| Compound | Space group | System | Theory | Remark | Result |
|---|---|---|---|---|---|
| Na2ZnGe2O6 | C2221 | - | ML-r2SCAN | - | average electron effective mass 0.41 m_0 |
| film of Sc3Os on a-ZrO2, with 2 interfacial O atoms per nm² | - | - | ML-r2SCAN | a learned potential made the glass; this method failed a lab check | effective work function of the metal on the dielectric 3.52 eV |
| P63/mmc Tc(0001) on P63mc CdSe(11-20) | - | - | ML-r2SCAN+rVV10 with HSE06 band edges | this method failed a lab check | n-type Schottky barrier height -0.40 eV |
| Fm-3m SrF2(111)/F-43m ZnS(110) heterojunction | - | - | ML-r2SCAN+rVV10 with HSE06 band edges | - | valence band offset ΔE_v (positive if lower in ZnS) -4.02 eV |
| SiB12C2(11-1) surface | Cm, monoclinic | - | ML-r2SCAN | - | γ_surf 2.93 J m-2 |
| LaIn0.5Al0.5O3/PbTi0.5Sn0.5O3 interface (substrate: SrTiO3(001)) | - | - | an ML model of a dielectric-dependent hybrid with spin–orbit coupling | this method failed a lab check | valence band offset ΔE_v (positive if lower in PbSn0.5Ti0.5O3) -1.04 eV |
| RuZn8 | I4/mmm, tetragonal | - | ML-r2SCAN | - | ΔE_f -0.04 eV per atom |
| MoS2 | R3m, rhombohedral | F(S) center | ML-DD-RSH-CAM | further charges may be stable | (0/+) thermodynamic transition level above the valence band edge 0.63 eV |
| MnNb2O6 | P21/c | at 300 K | ML-r2SCAN | - | lattice thermal conductivity κ_pure of isotopically pure material 4.0 W/mK |
| LaSiP3 | P21/c | C on P's site | ML-DD-RSH-CAM | further charges may be stable | (0/+) thermodynamic transition level above the valence band edge 0.06 eV |
| TaTcTe(110) surface | F-43m, cubic | - | ML-r2SCAN+rVV10 | - | IP 4.04 eV |
| Li6Hf2O7 | R-3, rhombohedral | - | ML-r2SCAN | - | incompressibility 105 GPa |
| non-crystalline Si0.47Al0.43Ca0.1O1.06N0.41 | - | - | ML-r2SCAN+rVV10 | a learned potential made the glass | density ρ 2.87 g/cm³ |
| Ca2MnO3 | I4/mmm, tetragonal | - | ML-HSE06 | - | predicted energy band gap 4.01 eV |
| Mg26HgS27 | F-43m, cubic | - | ML-r2SCAN | - | incompressibility 61 GPa |
| CsKV6O16(010) surface | Pc, monoclinic | - | ML-r2SCAN+rVV10 | - | IP 7.01 eV |